Estimated by a model fitted to DFT

Q: What does ML-r²SCAN+rVV10 give for an YSb(100) (Fm-3m)/Ba3Nb2O8(0001) (R-3m) stack (remark: this method failed a lab check: work of separation)?
A: The W_sep is 0.27 J m-2.

Q: What does ML-r²SCAN+rVV10 give for a KI(100) (Fm-3m)/Ba2OTe(001) (P4/nmm) stack?
A: The W_sep is 0.39 J m-2.

Q: What does ML-r²SCAN+rVV10 give for Pmmn Cu3Sn(001) on P63/mcm Zr5Al3C(10-10)?
A: The W_sep is 2.58 J m-2.

Q: What does ML-r²SCAN+rVV10 give for an AlInN2(010) (Pmc2_1) [wurtzite (10-10)]/Li2O(111) (Fm-3m) stack?
A: The W_sep is 1.42 J m-2.

Task: estimate the ML-r²SCAN+rVV10 result for a Hf5Ge3(10-10) (P6_3/mcm)/Ti3B4(001) (Immm) stack.
Answer: W_sep 3.55 J m-2

Q: What does ML-r²SCAN+rVV10 give for Zr(0001) bonded to rutile-type TiO2(110) (remark: this method failed a lab check: a work of adhesion's change between two substrates)?
A: The W_sep is 3.33 J m-2.

Q: What does ML-r²SCAN+rVV10 give for Ni(111) bonded to Mo-ended MoB2(0001) (remark: this method has passed no lab check, and failed one on pairs that react)?
A: The W_sep is 4.84 J m-2.

Q: What does ML-r²SCAN+rVV10 give for a ScPd3(111) (Pm-3m)/SiO2(101) (I-42d) stack (remark: this method failed a lab check: work of separation)?
A: The W_sep is 2.35 J m-2.

Task: estimate the ML-r²SCAN+rVV10 result for a CaMg2N2(0001) (P-3m1)/PbS(100) (Fm-3m) stack.
Answer: W_sep 0.79 J m-2

Task: estimate the ML-r²SCAN+rVV10 result for a SrTiO3(100) (Pm-3m)/Ba4Sb2O(001) (I4/mmm) stack.
Answer: W_sep 0.96 J m-2

Task: estimate the ML-r²SCAN+rVV10 result for Sr(111) on Nb-ended NbB2(0001) (aluminium diboride structure) (remark: this method has passed no lab check, and failed one on pairs that react).
Answer: W_sep 1.9 J m-2

Q: What does ML-r²SCAN+rVV10 give for a Sc3InN(110) (Pm-3m)/GeF2(011) (P2_12_12_1) stack (remark: this method failed a lab check: work of separation)?
A: The W_sep is 2.67 J m-2.